{"compound": "tetragonal zinc diarsenide", "space_group": "P41212", "method": "ML-r²SCAN+rVV10", "hole mass [m_e]": 0.62}
{"compound": "tetragonal Ti2Pt2InBi", "space_group": "I-42d", "system": "substitutional Sn impurity at the In site (Sn(In))", "method": "ML-DD-RSH-CAM", "remark": "further charges may be stable", "transition level above valence band (0/-1) [eV]": 1.10}
{"compound": "(010) triclinic Ga(SO4)Br surface", "space_group": "P-1", "system": "from the bulk band edges", "method": "ML-DFT-HSE06", "ionization potential [eV]": 8.85}
{"compound": "orthorhombic CdBeS2", "space_group": "Pna21", "system": "native Be interstitial (Be(i))", "method": "ML-DD-RSH-CAM", "remark": "further charges may be stable", "transition level above valence band (+1/0) [eV]": 3.33}
{"compound": "monoclinic HfZr3N", "space_group": "Cm", "method": "ML-r²SCAN, quasi-harmonic to first order", "mean linear thermal expansion at 300 K by r2SCAN [10⁻⁶/K]": 6.4}
{"compound": "amorphous 57.5Al2O3-29.9ZrO2-7.9TiO2-4.7HfO2 (mol%)", "method": "ML-r²SCAN+rVV10", "remark": "a learned potential made the glass", "formation energy [eV/atom]": -3.34}
{"compound": "orthorhombic GeO(TeO4)", "space_group": "Cmme", "method": "ML-DFT-r2SCAN", "electron effective mass [m_e]": 0.40}
{"compound": "Si16C15O", "space_group": "Pm", "method": "ML-DFT-HSE06", "estimated band gap [eV]": 1.87}
{"compound": "Ca2Hf3ZrAl8S22", "space_group": "R3m", "method": "ML-DFT-r2SCAN", "shear modulus [GPa]": 24.9}
{"compound": "amorphous Mg61Zn7Te32", "method": "ML-DFT-r2SCAN", "remark": "a learned potential made the glass", "static dielectric constant": 14.3}
{"compound": "amorphous Ge22As38Te9Se31", "method": "an ML model of a learned potential", "density [g/cm³]": 4.56}
{"compound": "amorphous B49N13H38 (2.272 g/cc)", "method": "ML-r²SCAN+rVV10", "remark": "a learned potential made the glass", "Young's modulus [GPa]": 285}
{"compound": "monoclinic MnSnIr2Pt4", "space_group": "Cc", "method": "ML-DFT-r2SCAN", "plasma frequency [eV]": 2.86}
{"compound": "(112) tetragonal LiBaZn3Al4 surface", "space_group": "P4/mmm", "method": "ML-DFT-PBEsol", "surface energy [J/m2]": 0.84}
{"compound": "(11-1) monoclinic SNiMg2O6 surface", "space_group": "C2/c", "method": "ML-DFT-r2SCAN", "surface energy [J/m2]": 0.97}
{"compound": "interface between a-Zr0.6Hf0.4O1.71N0.19 and 4H-SiC", "method": "ML-r²SCAN with hybrid band edges", "remark": "a learned potential made the glass; this method failed a lab check", "electron barrier [eV]": 0.23}